Ag2YInO in P4/mmm by ML-r2SCAN meta-GGA -> reflectance (650 nm) 60 %
IrPtSr2N2 in Pmmm by ML-r2SCAN meta-GGA -> reflectance (650 nm) 51 %
CoTaTi2 in P4/mmm by ML-r2SCAN meta-GGA -> reflectance (650 nm) 57 %
Ir4TbSi in Cmmm by ML-r2SCAN meta-GGA -> reflectance (650 nm) 62 %
FeRh4CuGa2 in P4/mmm by ML-r2SCAN meta-GGA -> reflectance (650 nm) 56 %
Ag3B4O12 in Im-3 by ML-r2SCAN meta-GGA -> reflectance (650 nm) 24 %
U2GeSb in P6_3/mmc by ML-r2SCAN meta-GGA -> reflectance (650 nm) 44 %
Mg5AgGe4 in P4/mmm by ML-r2SCAN meta-GGA -> reflectance (650 nm) 91 %
CuRu2Pd in R-3m by ML-r2SCAN meta-GGA -> reflectance (650 nm) 77 %
TmCd3 in P63/mmc by ML-r2SCAN meta-GGA -> reflectance (650 nm) 68 %
Au5CoSc6 in Cmmm by ML-r2SCAN meta-GGA -> reflectance (650 nm) 47 %
PtCu2Zn6Ca6 in C2/m by ML-r2SCAN meta-GGA -> reflectance (650 nm) 70 %
RhZnAuHf in P4mm by ML-r2SCAN meta-GGA -> reflectance (650 nm) 57 %
Ni6Ca5Ge4Sb3As2 in P6_3/mmc by ML-r2SCAN meta-GGA -> reflectance (650 nm) 50 %
N2RuGa3 in Cmcm by ML-r2SCAN meta-GGA -> reflectance (650 nm) 40 %
Ru2HfAu in P4/mmm by ML-r2SCAN meta-GGA -> reflectance (650 nm) 55 %
Sc4PdRu2Au in P4mm by ML-r2SCAN meta-GGA -> reflectance (650 nm) 54 %
CaFe3Zn2 in P6/mmm by ML-r2SCAN meta-GGA -> reflectance (650 nm) 59 %
AlSn4In2 in Cmmm by ML-r2SCAN meta-GGA -> reflectance (650 nm) 86 %
BaAu9Sb2 in R-3m by ML-r2SCAN meta-GGA -> reflectance (650 nm) 57 %
FeZrNi14 in P-6m2 by ML-r2SCAN meta-GGA -> reflectance (650 nm) 65 %
PdNbMnSe4 in Cm by ML-r2SCAN meta-GGA -> reflectance (650 nm) 39 %
Ti3Sc5N8 in R-3m by ML-r2SCAN meta-GGA -> reflectance (650 nm) 13 %
Ba5IrPr in P4/mmm by ML-r2SCAN meta-GGA -> reflectance (650 nm) 51 %